Estimates for ideal, clean interfaces

Compound & Method & Remark & Work of interfacial separation [J/m²] \\
\hline
Pb(100) (Fm$\bar{3}$m) on Cs$_{2}$ZrCl$_{6}$(110) (Fm$\bar{3}$m) & estimated r2SCAN+rVV10 & this method failed a lab check: work of separation & 0.19 \\
MoS$_{2}$(0001) (P6$_{3}$/mmc) on YNbO$_{4}$(010) (C2/c) & estimated r2SCAN+rVV10 & - & 0.28 \\
MoSi$_{2}$(001) (I4/mmm) on V$_{2}$O$_{5}$(001) (P2$_{1}$/m) & estimated r2SCAN+rVV10 & this method failed a lab check: work of separation & 1.89 \\
YPd$_{3}$(100) (Pm$\bar{3}$m) on SrSnO$_{3}$(010) (Pnma) & estimated r2SCAN+rVV10 & this method failed a lab check: work of separation & 3.65 \\
LaZn(110) (Pm$\bar{3}$m) on Tm(10$\bar{1}$0) (P6$_{3}$/mmc) & estimated r2SCAN+rVV10 & - & 2.08 \\
F-43m GaSb(110) on P212121 BeO2H2(001) & estimated r2SCAN+rVV10 & - & 0.46 \\
Er(10$\bar{1}$0) (P6$_{3}$/mmc) on HgIn(10$\bar{1}$4) (R$\bar{3}$m) & estimated r2SCAN+rVV10 & - & 2.52 \\
Cmcm LaRh(010) on I-42d CuInSe2(110) & estimated r2SCAN+rVV10 & this method failed a lab check: work of separation & 1.37 \\